ML estimates (not calculations).

With ML-r2SCAN, we obtain for amorphous Si76Al13Ge11 oxide (remark: a learned potential made the glass) a static dielectric constant of 4.24.

Calculations on melt-quenched amorphous 55.5ZrO2·28.9TiO2·8.1Al2O3·7.5Ta2O5 with ML-r2SCAN (remark: a learned potential made the glass) yield a static dielectric constant of 21.8.

Calculations on amorphous Ti57Ta43 oxide with ML-r2SCAN (remark: a learned potential made the glass) yield a static dielectric constant of 24.7.

With ML-r2SCAN, we obtain for melt-quenched amorphous 80TiO2·20HfO2 (remark: a learned potential made the glass) a static dielectric constant of 28.4.

With ML-r2SCAN, we obtain for amorphous Hf73Co18Mg9 oxide (remark: a learned potential made the glass) a static dielectric constant of 18.3.

Calculations on melt-quenched amorphous 38MgO·35HfO2·27SiO2 with ML-r2SCAN (remark: a learned potential made the glass) yield a static dielectric constant of 11.4.

Calculations on melt-quenched amorphous Ge13Sb17Te46Se24 with ML-r2SCAN (remark: a learned potential made the glass) yield a static dielectric constant of 26.3.

With ML-r2SCAN, we obtain for melt-quenched amorphous 85.1SiO2·10.3P2O5·4.6Al2O3 (remark: a learned potential made the glass) a static dielectric constant of 4.02.

Calculations on glassy Si0.49La0.32Zr0.11B0.08O0.51N0.86 with ML-r2SCAN (remark: a learned potential made the glass) yield a static dielectric constant of 16.8.

Calculations on melt-quenched amorphous 51B2O3·43Nb2O5·6Y2O3 with ML-r2SCAN (remark: a learned potential made the glass) yield a static dielectric constant of 11.6.

Calculations on amorphous Si43In37Zn20 oxide with ML-r2SCAN (remark: a learned potential made the glass) yield a static dielectric constant of 9.6.

With ML-r2SCAN, we obtain for amorphous Fe61C31Si8 oxide (remark: a learned potential made the glass) a static dielectric constant of 9.8.